However they are worded, all statements below give machine-learned estimates of the named method's results, not calculations or measurements. Some random noise has been added.

This section concerns substitutional Ga on the Ge site at the interface between TiAl3 (D022) and Ge (100) (remark: an idealized interface), whose interface segregation energy in ML-DFT (r2SCAN) is about -0.7 eV.
Property: film-substrate work of separation (including relaxation, with the impurity remaining on the surface where it is more stable); system: an interface holding B impurities at 7.3e14 cm⁻² between Ti (0001) and niobium monoxide-structured NbO (110) (remark: not checked against measurements); ML-DFT (r2SCAN) value: 4.0 J/m2.
In the case of one Mn atom in an interstitial position at the junction of PtTe2 and Si (110) (remark: an idealized interface), the best-site segregation energy from ML-DFT (r2SCAN) is about -1.1 eV.
When a single Li interstitial at the plane of contact between Lu3Si5 (AlB2 type with ordered vacancies) and Ge (100) (remark: an idealized interface) is treated with ML-DFT (r2SCAN), the interfacial segregation energy is -0.75 eV.
System: an interface holding 1.4e15 H atoms per square centimetre between Ag (111) and Co2Si-structured Ni2Si (210) (remark: not checked against measurements); functional: ML-DFT (r2SCAN); relaxed separation energy per unit area: 0.68 J/m2.
For the interfacial dopant segregation energy for a single Sb atom replacing Si in the interfacial region of LaGe/Si (111) (remark: an idealized interface), the ML-DFT (r2SCAN) value is -2.0 eV.
Property: Eb (isolated defects minus complex) for neutral defects; system: the Ta interstitial neighboring the Li interstitial (Ta_i–Li_i) in zinc-blende SiGe (ordered alloy phase); ML-hybrid DFT (HSE06) value: 0.86 eV.
When a single Pt interstitial at the interface of Ti3Pd5 on Si (110) (remark: an idealized interface) is treated with ML-DFT (r2SCAN), the best-site segregation energy is -2.04 eV.
If you need the interface segregation energy (referenced to the dopant inside the semiconductor, negative if the best interface site attracts it) for the V/SiGe (100) heterointerface hosting Ga at a site normally held by Si (remark: an idealized interface), ML-DFT (r2SCAN) gives -0.70 eV.
